Estimated by a model fitted to DFT

* SrO-terminated SrTiO3(001) with a Cd(0001) overlayer: ML-predicted r2SCAN+rVV10 (remark: this method failed a lab check: a work of adhesion's change between two substrates) work of interfacial separation per unit area 0.59 J/m^2
* P-6m2 NbN(10-12) on I-42d MgSiAs2(101): ML-predicted r2SCAN+rVV10 (remark: this method failed a lab check: work of separation) interface separation energy 2.74 J/m^2
* Fm-3m YP(100) on Pnnm CrB4(101): ML-predicted r2SCAN+rVV10 interface separation energy 1.88 J/m^2
* BeO2H2(001) (P2_12_12_1) deposited on MgH2(100) (P4_2/mnm): ML-predicted r2SCAN+rVV10 interface separation energy 1.09 J/m^2
* Fm-3m Co2MnGa(110) on P63/mmc AgCoO2(10-10): ML-predicted r2SCAN+rVV10 (remark: this method failed a lab check: work of separation) interface separation energy 2.23 J/m^2
* V3S(110) (I-42m) deposited on TaN(100) (Fm-3m): ML-predicted r2SCAN+rVV10 interface separation energy 3.71 J/m^2
* YNi2(110) (Fd-3m) deposited on Pt2Si(112) (I4/mmm): ML-predicted r2SCAN+rVV10 interface separation energy 3.77 J/m^2
* PrCd(111) (Pm-3m) deposited on Si2N2O(110) (Cmc2_1): ML-predicted r2SCAN+rVV10 (remark: this method failed a lab check: work of separation) interface separation energy 2.43 J/m^2
* Ca4As2O(001) (I4/mmm) deposited on GaSb(110) (F-43m): ML-predicted r2SCAN+rVV10 interface separation energy 0.46 J/m^2
* SrCaSi(001) (Pnma) deposited on MgTe(11-20) (P6_3mc): ML-predicted r2SCAN+rVV10 interface separation energy 0.83 J/m^2
* YNi2(100) (Fd-3m) deposited on Sb2TeSe2(0001) (R3m): ML-predicted r2SCAN+rVV10 (remark: this method failed a lab check: work of separation) interface separation energy 2.28 J/m^2
* RuB2(110) (Pmmn) deposited on Pt2Si(101) (I4/mmm): ML-predicted r2SCAN+rVV10 interface separation energy 2.91 J/m^2
* NbP(103) (I4_1md) deposited on SrCN2(11-20) (R-3m): ML-predicted r2SCAN+rVV10 (remark: this method failed a lab check: work of separation) interface separation energy 0.74 J/m^2
* TaSi2(10−11) with an Ir(111) overlayer: ML-predicted r2SCAN+rVV10 (remark: this method has passed no lab check, and failed one on pairs that react) work of interfacial separation per unit area 4.57 J/m^2
* MoC(10-10) (P-6m2) deposited on CaSnO3(0001) (R-3): ML-predicted r2SCAN+rVV10 (remark: this method failed a lab check: work of separation) interface separation energy 0.69 J/m^2
* NbIr(100) (P4/mmm) deposited on TiIr3(111) (Pm-3m): ML-predicted r2SCAN+rVV10 interface separation energy 5.12 J/m^2
* Rb2PtS2(001) (Immm) deposited on Mg2Sn(110) (Fm-3m): ML-predicted r2SCAN+rVV10 interface separation energy 0.25 J/m^2
* P-3m1 Hf2N2S(0001) on Pmn21 Cu2ZnSiS4(010): ML-predicted r2SCAN+rVV10 interface separation energy 1.05 J/m^2
* In(110) (I4/mmm) deposited on SnSe(010) (Cmcm): ML-predicted r2SCAN+rVV10 (remark: this method failed a lab check: work of separation) interface separation energy 0.54 J/m^2
* PdGa(111) (P2_13) deposited on BAs(111)A (F-43m): ML-predicted r2SCAN+rVV10 (remark: this method failed a lab check: work of separation) interface separation energy 2.75 J/m^2
* GaAs(100) (F-43m) deposited on Sr2Sn(001) (Pnma): ML-predicted r2SCAN+rVV10 interface separation energy 1.28 J/m^2
* TiRu(100) (Pm-3m) deposited on SrHCl(001) (P4/nmm): ML-predicted r2SCAN+rVV10 (remark: this method failed a lab check: work of separation) interface separation energy 0.81 J/m^2
* B-terminated YB2(0001) with a Mg(0001) overlayer: ML-predicted r2SCAN+rVV10 (remark: this method has passed no lab check, and failed one on pairs that react) work of interfacial separation per unit area 4.22 J/m^2
* Pm-3m SrHg(100) on P63/mcm Hf5Si3(10-10): ML-predicted r2SCAN+rVV10 interface separation energy 2.29 J/m^2
* C-terminated WC(0001) with an Ag(001) overlayer: ML-predicted r2SCAN+rVV10 (remark: this method has passed no lab check, and failed one on pairs that react) work of interfacial separation per unit area 2.57 J/m^2
* Fm-3m Cu(100) on I4/mmm NbPd3(101): ML-predicted r2SCAN+rVV10 interface separation energy 3.49 J/m^2
* Sc(0001) on MoSi-ended Mo3Si(001) (A15 structure): ML-predicted r2SCAN+rVV10 (remark: this method has passed no lab check, and failed one on pairs that react) work of interfacial separation per unit area 3.59 J/m^2
* P63/mmc NbSe2(0001) on Pm-3m TiRe(100): ML-predicted r2SCAN+rVV10 interface separation energy 2.64 J/m^2
* Y5Si3(10-10) (P6_3/mcm) deposited on NbSe3(001) (P2_1/m): ML-predicted r2SCAN+rVV10 interface separation energy 2.37 J/m^2
* Fm-3m Co(100) on I41/a CaWO4(001): ML-predicted r2SCAN+rVV10 (remark: this method failed a lab check: work of separation) interface separation energy 1.12 J/m^2
* Dy(0001) (P6_3/mmc) deposited on Ru7B3(11-20) (P6_3mc): ML-predicted r2SCAN+rVV10 interface separation energy 4.6 J/m^2
* P4/nmm ZrS(001) on Pnma LaBO3(101): ML-predicted r2SCAN+rVV10 (remark: this method failed a lab check: work of separation) interface separation energy 0.62 J/m^2